Rough figures, taken from calculations and perturbed at random.

With exchange and correlation described by approximate hybrid DFT (HSE06), the binding energy Eb for neutral pair from neutral constituents (isolated defects minus complex) for As on the Ga site neighboring a Si dopant on a Ga site (AsGa–SiGa) in GaAs is 0.2 eV.
Going by approximate DFT (r2SCAN), the ε(+/0) − Ev for an As dopant on a N site neighboring a Cd dopant on a Ga site (AsN–CdGa) in GaN (remark: As_N–Cd_Ga can rearrange into a lower defect) should be about 0.04 eV.
The approximate hybrid DFT (HSE06) energy change on moving the impurity from bulk silicon to the interface for F as an interstitial at the interface of Si0.5Ge0.5 on Si(111) (1.95×10¹⁴ per cm²) (remark: the alloy is an ordered stand-in) is -0.02 eV.
Estimated metastable Ec − ε(-/2-) for a Ga dopant on a Zr site neighboring a Ga dopant on a Zr site (GaZr–GaZr) in monoclinic ZrO2 (P2_1/c) (approximate hybrid DFT (HSE06)): 4.0 eV.
The table lists the approximate DFT (r2SCAN) GB segregation energy E_seg per defect for a Σ5(310) tungsten grain boundary with the atom at its most crowded site removed as about -3.51 eV.
In approximate DFT (r2SCAN), the unrelaxed work of adhesion associated with CrMn on amorphous SiO2 (remark: a learned potential made the glass) is 1.30 J m⁻².
We report the approximate hybrid DFT (HSE06) binding energy Eb for neutral pair from neutral constituents (isolated defects minus complex) for a missing O atom neighboring a H interstitial defect (v_O–H_i) in C-type Sc2O3 (remark: the atom fills the vacancy) as about 3.67 eV.
For Ca on Zr's site next to F on O's site in monoclinic ZrO2 (P21/c), the E_rel (lowest found at r = 3.61 Å, q = -1, zero at the nearest pair) expected from approximate DFT (r2SCAN) is about 0.49 eV.
Based on approximate r2SCAN (VASP, relaxed), the segregation energy E_seg from the bulk for sample 14 of the contact of amorphous Ti0.50Si0.50 on silicon with Si replaced by As at plane 4, site 1 (4 Si neighbours) is estimated at about -0.33 eV.
At the approximate r2SCAN with HSE06 band edges level, the Schottky barrier Φp for a film of Zr3Mo on a-ZrO2 (remark: a learned potential made the glass; doubtful) is about 4.1 eV.
Within approximate HSE06+SOC, the valence band discontinuity ΔEv (positive if higher in GaAs0.1875P0.8125) for GaAs0.1875P0.8125/Al0.3125Ga0.6875As on GaAs(001) comes to about -0.2 eV.
Next is WTe2 on Mo0.75W0.25Se2, where approximate r2SCAN+rVV10 with HSE06 band edges puts the conduction band discontinuity ΔEc (positive if higher in WTe2) at -0.08 eV.
Modelling Co diffusing interstitially in AlN (neutral, unpaired electrons: 1) (remark: The lowest form's or the saddle's largest moves, in the smaller cell and then in HSE06, add up to over 0.8 Å, so HSE06's value is less sure) with approximate DFT (r2SCAN), one finds that the three-dimensional diffusion barrier (upper limit) is 1.66 eV.
The approximate hybrid DFT (HSE06) number for the Ec − ε(0/-) of a La dopant on a Hf site neighboring a Zr dopant on a Hf site (LaHf–ZrHf) in monoclinic HfO2 is 4.70 eV.
For a Si dopant on a Hf site neighboring a missing Hf atom (SiHf–VHf) in ordered Hf0.5Zr0.5O2 (Pc, an ordered alloy) (remark: the host may rearrange around Si_Hf–v_Hf(0); v_Hf(0) can rearrange into a lower defect; the host may rearrange around v_Hf(0); v_Hf can rearrange into a lower defect), we find the approximate hybrid DFT (HSE06) binding energy Eb for (Si_Hf-v_Hf)^{0} formed from Si_Hf^{0} + v_Hf^{0} (isolated defects minus complex) to be 1.3 eV.
